At the ML-r²SCAN with hybrid band edges level, an a-Zr0.8Be0.2O1.8/4H-SiC gate stack (remark: a learned potential made the glass; this method failed a lab check) shows a conduction-edge offset (insulator relative to the semiconductor) of 0.45 eV. At the ML-r²SCAN with hybrid band edges level, an a-Ba0.8La0.2O1.1/GaN gate stack (remark: a learned potential made the glass; this method failed a lab check) shows a conduction-edge offset (insulator relative to the semiconductor) of 0.87 eV. At the ML-r²SCAN with hybrid band edges level, an a-Er0.6Sc0.4O1.5/InAs gate stack (remark: a learned potential made the glass; this method failed a lab check; 4f levels left out) shows a conduction-edge offset (insulator relative to the semiconductor) of 3.31 eV. According to ML-r²SCAN with hybrid band edges, amorphous In0.6Si0.4O1.46N0.16 on GaN (remark: a learned potential made the glass; this method failed a lab check) has a conduction-edge offset (insulator relative to the semiconductor) of -0.22 eV.